Surrogate-model predictions

| Compound | Theory | Remark | Work of separation [J/m²] |
|---|---|---|---|
| Al(001) on VC(001) (rock salt structure) | estimated r²SCAN+rVV10 | this method has passed no lab check, and failed one on pairs that react | 1.78 |
| Im-3m W(110) on Pm-3m YAg(110) | estimated r²SCAN+rVV10 | - | 3.34 |
| MgSiAs₂(001) grown on FeP₂(101) | estimated r²SCAN+rVV10 | - | 2.23 |
| CaMg₂Bi₂(101̄1) grown on SrMg₂Bi₂(101̄1) | estimated r²SCAN+rVV10 | - | 0.98 |
| Y₄C₅(010) grown on Cu₂GeS₃(010) | estimated r²SCAN+rVV10 | this method failed a lab check: work of separation | 2.07 |
| C2/c Cu6Sn5(001) on P4/nmm CuMnAs(001) | estimated r²SCAN+rVV10 | - | 2.56 |
| K(110)/ReB₂(112̄0) | estimated r²SCAN+rVV10 | this method has passed no lab check, and failed one on pairs that react | 1.44 |
| Zn₃Mo₂O₉(001) grown on As₂Te₃(001) | estimated r²SCAN+rVV10 | - | 0.31 |
| TiC(100) grown on Ca₄P₂O(110) | estimated r²SCAN+rVV10 | this method failed a lab check: work of separation | 0.59 |
| ScPt(110) grown on Co₃O₄(110) | estimated r²SCAN+rVV10 | this method failed a lab check: work of separation | 4.36 |
| ZrGe₂(010) grown on KYS₂(101̄1) | estimated r²SCAN+rVV10 | this method failed a lab check: work of separation | 0.8 |
| Pt(111)/WO₂(111) | estimated r²SCAN+rVV10 | this method has passed no lab check, and failed one on pairs that react | 2.26 |
| P63/mmc WSe2(0001) on R-3m RbErS2(0001) | estimated r²SCAN+rVV10 | - | 0.24 |
| BaMoO₃(100) grown on InGaP₂(100) [zincblende (110)] | estimated r²SCAN+rVV10 | this method failed a lab check: work of separation | 1.08 |
| Hf₂Si(101) grown on Ti₃B₄(001) | estimated r²SCAN+rVV10 | - | 3.37 |
| TbHg(111) grown on ErMg(111) | estimated r²SCAN+rVV10 | - | 3.05 |
| P-6m2 ZrTe(11-20) on P-62m Pd2Si(0001) | estimated r²SCAN+rVV10 | - | 2.28 |
| Pt₂Si(112) grown on MgSiAs₂(110) | estimated r²SCAN+rVV10 | this method failed a lab check: work of separation | 1.94 |
| P63/mmc ZrNi3(0001) on R-3c Al2O3(01-12) | estimated r²SCAN+rVV10 | this method failed a lab check: work of separation | 1.98 |
| SrIn₂P₂(0001) grown on K₂Se(111) | estimated r²SCAN+rVV10 | - | 0.43 |
| TaTe₄(100) grown on Bi₂MgO₆(100) | estimated r²SCAN+rVV10 | this method failed a lab check: work of separation | 1.17 |
| NbTe₄(110) grown on Ca₃SiO(100) | estimated r²SCAN+rVV10 | this method failed a lab check: work of separation | 1.49 |
| P4/mmm Ba2Nb5O9(001) on Fd-3m LuRh2(100) | estimated r²SCAN+rVV10 | - | 2.05 |
| TiAl₃(112) grown on K₂S₃(010) | estimated r²SCAN+rVV10 | this method failed a lab check: work of separation | 2.19 |